Machine-learning estimates, not calculations

R-3m MoB2(10-14) on Pm-3m PaIr3(111) by surrogate r²SCAN+rVV10 -> work per unit area to separate the interface into two free surfaces 4.1 J/m^2
Ca (111) on a FeSi-structured CoSi (110) substrate by surrogate r²SCAN+rVV10 (remark: this method has passed no lab check, and failed one on pairs that react) -> reversible work per unit area to separate the interface into two free surfaces 2.5 J/m^2
Fm-3m TiN(100) on Fdd2 Sr3As4(110) by surrogate r²SCAN+rVV10 (remark: this method failed a lab check: work of separation) -> work per unit area to separate the interface into two free surfaces 0.8 J/m^2
tetragonal Pt3Ge (101) grown on tetragonal VNi3 (112) by surrogate r²SCAN+rVV10 -> work per unit area to separate the interface into two free surfaces 4.2 J/m^2
tetragonal W5Si3 (110) grown on C15 YNi2 (110) by surrogate r²SCAN+rVV10 -> work per unit area to separate the interface into two free surfaces 4.4 J/m^2
fcc Al (100) grown on orthorhombic ScGe2 (021) by surrogate r²SCAN+rVV10 -> work per unit area to separate the interface into two free surfaces 1.9 J/m^2
fluorite-type PtIn2 (110) grown on cubic YZn (100) by surrogate r²SCAN+rVV10 -> work per unit area to separate the interface into two free surfaces 2.5 J/m^2
Cmcm HfSi2(010) on P4/mmm MnAl(201) by surrogate r²SCAN+rVV10 -> work per unit area to separate the interface into two free surfaces 3.4 J/m^2
Fm-3m NaBr(100) on P-3m1 Ba5Nb4O15(0001) by surrogate r²SCAN+rVV10 -> work per unit area to separate the interface into two free surfaces 0.4 J/m^2
tetragonal Sr4As2O (001) grown on zircon-type GdVO4 (110) by surrogate r²SCAN+rVV10 -> work per unit area to separate the interface into two free surfaces 0.8 J/m^2
monoclinic Ni3Sn4 (001) grown on hexagonal Cd (10-10) by surrogate r²SCAN+rVV10 -> work per unit area to separate the interface into two free surfaces 1.5 J/m^2
Sc (0001) on an ilmenite-structured MgTiO3 (10−14) substrate by surrogate r²SCAN+rVV10 (remark: this method failed a lab check: a work of adhesion's change between two substrates) -> reversible work per unit area to separate the interface into two free surfaces 2.2 J/m^2
Cmcm NiB(010) on P4/mmm BaNb4O6(100) by surrogate r²SCAN+rVV10 -> work per unit area to separate the interface into two free surfaces 3.5 J/m^2
P-3m1 PtSe2(0001) on I-42d AgGaS2(110) by surrogate r²SCAN+rVV10 (remark: this method failed a lab check: work of separation) -> work per unit area to separate the interface into two free surfaces 0.3 J/m^2
hexagonal V2AlC (0001) grown on bcc K (111) by surrogate r²SCAN+rVV10 -> work per unit area to separate the interface into two free surfaces 1.2 J/m^2
rhombohedral PdCoO2 (0001) grown on hexagonal SrCuAs (0001) by surrogate r²SCAN+rVV10 (remark: this method failed a lab check: work of separation) -> work per unit area to separate the interface into two free surfaces 2.6 J/m^2
cubic V3Ge (111) grown on palmierite-type Ba3V2O8 (0001) by surrogate r²SCAN+rVV10 (remark: this method failed a lab check: work of separation) -> work per unit area to separate the interface into two free surfaces 1 J/m^2
R-3 ZnTiO3(0001) on Pnma SrCaGe(100) by surrogate r²SCAN+rVV10 -> work per unit area to separate the interface into two free surfaces 2.2 J/m^2
cubic LaRu2 (110) grown on hexagonal Nb3Te4 (10-10) by surrogate r²SCAN+rVV10 -> work per unit area to separate the interface into two free surfaces 2.4 J/m^2
cubic LaPt2 (100) grown on orthorhombic Ir2Si (100) by surrogate r²SCAN+rVV10 -> work per unit area to separate the interface into two free surfaces 3.8 J/m^2
rock-salt ThSe (100) grown on cubic HfO2 (111) by surrogate r²SCAN+rVV10 (remark: this method failed a lab check: work of separation) -> work per unit area to separate the interface into two free surfaces 1.1 J/m^2
tetragonal TiH2 (112) grown on tetragonal PrOI (001) by surrogate r²SCAN+rVV10 (remark: this method failed a lab check: work of separation) -> work per unit area to separate the interface into two free surfaces 0.3 J/m^2
P6/mmm HfB2(10-11) on Fm-3m K2Se(110) by surrogate r²SCAN+rVV10 (remark: this method failed a lab check: work of separation) -> work per unit area to separate the interface into two free surfaces 0.9 J/m^2
cubic LaSb (100) grown on trigonal Rb2PtC2 (10-10) by surrogate r²SCAN+rVV10 (remark: this method failed a lab check: work of separation) -> work per unit area to separate the interface into two free surfaces 0.3 J/m^2
Sr (111) on a δ-MoN-structured MoN (10−11) substrate by surrogate r²SCAN+rVV10 (remark: this method has passed no lab check, and failed one on pairs that react) -> reversible work per unit area to separate the interface into two free surfaces 2.3 J/m^2
B2 VTc (100) grown on tetragonal NbP (101) by surrogate r²SCAN+rVV10 -> work per unit area to separate the interface into two free surfaces 4.7 J/m^2
hexagonal MoC (10-11) grown on trigonal Ti2O (0001) by surrogate r²SCAN+rVV10 -> work per unit area to separate the interface into two free surfaces 5.2 J/m^2
P63/mmc C(0001) on P63/mmc Li3P(10-10) by surrogate r²SCAN+rVV10 (remark: this method failed a lab check: work of separation) -> work per unit area to separate the interface into two free surfaces 0.3 J/m^2
P6/mmm NdGa2(0001) on Pm-3n Nb3Te(111) by surrogate r²SCAN+rVV10 -> work per unit area to separate the interface into two free surfaces 3.2 J/m^2
cubic Pd13Te3 (100) grown on rock-salt MgO (100) by surrogate r²SCAN+rVV10 (remark: this method failed a lab check: work of separation) -> work per unit area to separate the interface into two free surfaces 1 J/m^2
monoclinic Sr2Ru3O10 (10-1) grown on L10 MnPt (001) by surrogate r²SCAN+rVV10 -> work per unit area to separate the interface into two free surfaces 4.6 J/m^2
1T-PdTe2 (0001) grown on tetragonal GeO2 (100) by surrogate r²SCAN+rVV10 (remark: this method failed a lab check: work of separation) -> work per unit area to separate the interface into two free surfaces 0.3 J/m^2